Machine-learning estimates, not calculations

B13C2(01-12) on a ZrW2(110) substrate; surrogate r2SCAN+rVV10; work of interfacial separation 5.05 J/m2
I4/mmm Bi2O2Se(112) on P-1 CaGe2O5(100); surrogate r2SCAN+rVV10; work of interfacial separation 0.87 J/m2
Mg3Sb2(0001) on a PtS2(0001) substrate; surrogate r2SCAN+rVV10; work of interfacial separation 0.58 J/m2
BAs(110) on a Ba2BiSbO6(11-20) substrate; surrogate r2SCAN+rVV10; work of interfacial separation 1.81 J/m2
InGaAs2(100) [zincblende (110)] on a MgF2(110) substrate; surrogate r2SCAN+rVV10; work of interfacial separation 0.31 J/m2
LiPd(10-10) on a Sn(110) substrate; surrogate r2SCAN+rVV10; work of interfacial separation 2.55 J/m2
ScSe(100) on a Nb3Te(100) substrate; surrogate r2SCAN+rVV10; work of interfacial separation 1.94 J/m2
PdTe(0001) on a Ba2OTe(001) substrate; surrogate r2SCAN+rVV10 (remark: this method failed a lab check: work of separation); work of interfacial separation 0.88 J/m2
I41md NbAs(103) on Pm-3m YPd3(100); surrogate r2SCAN+rVV10; work of interfacial separation 2.71 J/m2
HfB2(10-11) on a hexagonal Co(10-10) substrate; surrogate r2SCAN+rVV10; work of interfacial separation 3.84 J/m2
Ti5Te4(110) on an Au(100) substrate; surrogate r2SCAN+rVV10; work of interfacial separation 1.48 J/m2
Pnma TiB(101) on Pmn21 TaIrTe4(001); surrogate r2SCAN+rVV10; work of interfacial separation 2.04 J/m2
Na(110) on a LaN(100) substrate; surrogate r2SCAN+rVV10 (remark: this method failed a lab check: work of separation); work of interfacial separation 0.41 J/m2
MnPS3(001) on an AlN(0001)B substrate; surrogate r2SCAN+rVV10; work of interfacial separation 0.92 J/m2
CuZn(110) deposited on ε-TaN-structured TaN(11−20); surrogate r2SCAN+rVV10 (remark: this method has passed no lab check, and failed one on pairs that react); work of separation (WoS) 1.86 J/m2
Ce(111) deposited on corundum-structured In2O3(0001); surrogate r2SCAN+rVV10 (remark: this method failed a lab check: a work of adhesion's change between two substrates); work of separation (WoS) 2.99 J/m2